Task: estimate the ML model of a learned potential result for glassy As$_{43}$Se$_{30}$Te$_{20}$Ga$_7$.
Answer: mass density 4.76 g cm⁻³

Q: What does an ML model of a learned potential give for glassy Te$_{88}$Si$_8$Se$_4$?
A: The mass density is 5.42 g cm⁻³.

Q: What does an ML model of a learned potential give for glassy SiO$_2$–Ta$_2$O$_5$–Sc$_2$O$_3$–La$_2$O$_3$ (51.9 mol% SiO$_2$, 20 mol% Ta$_2$O$_5$, 17 mol% Sc$_2$O$_3$, 11.1 mol% La$_2$O$_3$)?
A: The mass density is 4.90 g cm⁻³.

Task: estimate the ML model of a learned potential result for amorphous La51Se49 oxide.
Answer: mass density 4.93 g cm⁻³